## tetragonal Ca₂SiSnAs₂N₂ [#82]
ML-r²SCAN results
maximum longitudinal g coefficient: 132 mV m/N

## Zn3MgTe4 [P-43m]
ML-r²SCAN results
maximum longitudinal g coefficient: 8 mV m/N

## monoclinic LaRbP₄O₁₂ [#4]
ML-r²SCAN results
maximum longitudinal g coefficient: 50 mV m/N

## rhombohedral InLa₃S₆ [#146]
ML-r²SCAN results
maximum longitudinal g coefficient: 56 mV m/N

## orthorhombic Zn₂MgTe₃ [#36]
ML-r²SCAN results
maximum longitudinal g coefficient: 18 mV m/N

## tetragonal Ni₄TiHf₂Sb₄ [#121]
ML-r²SCAN results
maximum longitudinal g coefficient: 4 mV m/N

## monoclinic Ga₂Ag₂SeS₃ [#5]
ML-r²SCAN results
maximum longitudinal g coefficient: 72 mV m/N

## orthorhombic Mg₂PO₄F [#33]
ML-r²SCAN results
maximum longitudinal g coefficient: 74 mV m/N

## triclinic PbCrPO₆ [#1]
ML-r²SCAN+U and HSE06 results
maximum longitudinal g coefficient: 95 mV m/N

## triclinic HfSi₃Ge₂O₁₂ [#1]
ML-r²SCAN results
maximum longitudinal g coefficient: 75 mV m/N

## tetragonal AlGaNa₂S₄ [#82]
ML-r²SCAN+rVV10 and r²SCAN results
maximum longitudinal g coefficient: 174 mV m/N

## triclinic TiThO₄ [#1]
ML-r²SCAN results
maximum longitudinal g coefficient: 31 mV m/N